Machine-learned estimates follow: all values approximate what the named method would give, and none is a calculation or measurement. Some random noise has been added.

Note that the ML-r²SCAN+rVV10 interfacial work of separation for Mo(110) deposited over 5.8e14 atoms/cm² of S on Pd-ended PdCoO2(0001) (remark: this method has passed no lab check, and failed one on pairs that react) is about 2.6 J m⁻².
The ML-r²SCAN+rVV10 prediction for the interfacial work of separation of the interface between Pd(001) and polar orthorhombic hafnia-type HfO2(210) containing 7.0e14 atoms/cm² of C (remark: this method failed a lab check: a work of adhesion's change between two substrates) is about 1.06 J m⁻².
For the F–Ni complex (F_i–Ni_i) in zinc-blende AlAs (F-43m), the E_b (neutral pair from neutral constituents, positive = bound) at the ML-HSE06 level of theory is 1.5 eV.
The ML-r2SCAN result for the interfacial dopant segregation energy of Ga at a site normally held by Ge at an interface site in the Hf5Ge3/Ge(111) stack (remark: an idealized interface) is -0.5 eV.
